Estimated by a model fitted to DFT

## alpha-Al2O3 in R-3c, Cl on O's site next to Sc on Al's site
ML-HSE results
binding energy Eb (Cl_O′ + Sc_Al× -> (Cl_O-Sc_Al)′, positive if bound): 1.34 eV

## ferroelectric orthorhombic hafnia, indium–arsenic defect pair (In_Hf–As_O)
ML-HSE results
binding energy Eb (As_O′ + In_Hf′ -> (As_O-In_Hf)′′, positive if bound): 0.13 eV

## low quartz (silica), tin–gallium defect pair (Sn_Si–Ga_Si)
surrogate HSE results
binding energy Eb (Ga_Si• + Sn_Si× -> (Ga_Si-Sn_Si)•, positive if bound): 0.17 eV

## 4H-silicon carbide, manganese–antimony defect pair (Mnᵢ–Sb_C)
surrogate HSE results
remark: shallow levels aren't counted
E(+/0) - E_VBM: 2.6 eV